h-BN monolayer on a HfSiS electrode by ML-r2SCAN+rVV10 with HSE06 band edges (remark: this method failed a lab check) => n-type barrier height 3.6 eV
α-In2Se3 monolayer (tetrahedral In down) on a Co(10-10) electrode by ML-r2SCAN+rVV10 with HSE06 band edges (remark: this method failed a lab check) => n-type barrier height 0.2 eV
monolayer MoTe2 on VS2 by ML-r2SCAN+rVV10 with HSE06 band edges (remark: this method failed a lab check) => n-type barrier height 1.3 eV
HfS2 monolayer on an In(101) electrode by ML-r2SCAN+rVV10 with HSE06 band edges (remark: this method failed a lab check) => n-type barrier height 0.2 eV
GeSe monolayer on a Mo(100) electrode by ML-r2SCAN+rVV10 with HSE06 band edges (remark: this method failed a lab check) => n-type barrier height 1.0 eV
monolayer Bi2Se3 on ZrSiTe by ML-r2SCAN+rVV10 with HSE06 band edges (remark: this method failed a lab check) => n-type barrier height -0.4 eV
SnO monolayer on a Ca2N electrode by ML-r2SCAN+rVV10 with HSE06 band edges (remark: this method failed a lab check) => n-type barrier height 1.6 eV
BiOI monolayer on a TaSe2 electrode by ML-r2SCAN+rVV10 with HSE06 band edges (remark: this method failed a lab check) => n-type barrier height 0.8 eV
Bi2Se3 monolayer on an As(0001) electrode by ML-r2SCAN+rVV10 with HSE06 band edges (remark: this method failed a lab check) => n-type barrier height -0.7 eV
WSSe monolayer (Se side down) on a Zn(10-10) electrode by ML-r2SCAN+rVV10 with HSE06 band edges (remark: this method failed a lab check) => n-type barrier height 1.0 eV
MoSi2N4 monolayer on a CoSi2(111) electrode by ML-r2SCAN+rVV10 with HSE06 band edges (remark: this method failed a lab check) => n-type barrier height 1.3 eV
Bi2Se3 monolayer on a Sb(0001) electrode by ML-r2SCAN+rVV10 with HSE06 band edges (remark: this method failed a lab check) => n-type barrier height -0.7 eV
Sb2Te3 monolayer on an As(0001) electrode by ML-r2SCAN+rVV10 with HSE06 band edges (remark: this method failed a lab check) => n-type barrier height -0.1 eV
monolayer GaSe on Ag(111) by ML-r2SCAN+rVV10 with HSE06 band edges (remark: this method failed a lab check) => n-type barrier height 0.6 eV
MoSi2N4 monolayer on a ZrN(100) electrode by ML-r2SCAN+rVV10 with HSE06 band edges (remark: this method failed a lab check) => n-type barrier height -0.1 eV
GaTe monolayer on a Ta(110) electrode by ML-r2SCAN+rVV10 with HSE06 band edges (remark: this method failed a lab check) => n-type barrier height 0.7 eV